Calculated results with some random noise added

Within approximate r²SCAN, S migration by the vacancy mechanism in Y2O3 (space group Ia-3) (bixbyite, on O's site, paired with a vacancy of O, charge 0) (remark: At the highest saddle the closed shell isn't the lowest electronic state) is found to have a migration barrier (in all three dimensions) of 2.67 eV.
Sc on Hf's site next to Sr on Hf's site in monoclinic HfO2 (space group P21/c) was studied in approximate HSE06 (remark: the host may rearrange around Sc_Hf–Sr_Hf(-1)), where its transition level below conduction band (-1/-3) equals 3.96 eV.
Within approximate r²SCAN, In migration by the vacancy mechanism in Co (space group P63/mmc) (hcp, on Co's site, paired with a vacancy of Co) is found to have a migration barrier (in all three dimensions) of 1.06 eV.
Al on Si's site next to interstitial C in diamond cubic Si (space group Fd-3m) was studied in approximate HSE06 (remark: Al_Si–C_i can rearrange into a lower defect), where its binding energy (positive if they attract) (Al_Si(-1) + C_i(+1) → Al_Si–C_i(0)) equals 1.56 eV.
Within approximate r²SCAN, Au_i migration in aluminum nitride (singly negative) is found to have a migration barrier (within the (0 0 1) plane) of 0.71 eV.
Within approximate HSE06, Mg on Ga's site next to S on As's site in zinc-blende GaAs (space group F-43m) is found to have a binding energy (positive if they attract) (Fermi level at mid-gap) of 0.93 eV.
P on Si's site next to Si on N's site in beta-Si3N4 (space group P63/m) was studied in approximate HSE06 (remark: some electrons of P_Si–Si_N(-3) may be the host's own; some electrons of P_Si–Si_N(-4) may be the host's own; P_Si–Si_N(-4) may not be converged; P_Si–Si_N can rearrange into a lower defect; the host may rearrange around P_Si–Si_N(-4)), where its transition level above valence band (-3/-4) equals 5.85 eV.
Within approximate HSE06, the Ge_In-Si_In complex in bixbyite indium sesquioxide (space group Ia-3, #206) is found to have a binding energy (positive if they attract) (Ge_In(+1) + Si_In(+1) → Ge_In–Si_In(+2)) of 0.19 eV.
The C_Si-F_i complex in 4H-silicon carbide was studied in approximate HSE06 (remark: the host may rearrange around C_Si–F_i(0); C_Si–F_i can rearrange into a lower defect), where its binding energy (positive if they attract) (between neutral defects) equals 1.2 eV.
Within approximate HSE06, the Cl_O-Ga_Al complex in alpha-aluminium oxide (space group R-3c, #167) is found to have a binding energy (positive if they attract) (Cl_O(+1) + Ga_Al(0) → Cl_O–Ga_Al(+1)) of 0.33 eV.
The Nb_Mo-Vac_Mo complex in 2H-molybdenum(IV) sulfide (space group P6_3/mmc, #194) was studied in approximate HSE06, where its transition level above valence band (-1/-2) equals 0.39 eV.
The Sn_In-Vac_In complex in indium(III) phosphide was studied in approximate HSE06 (remark: Sn_In–v_In can rearrange into a lower defect; v_In can rearrange into a lower defect), where its binding energy (positive if they attract) (Sn_In(+1) + v_In(-3) → Sn_In–v_In(-2)) equals 0.91 eV.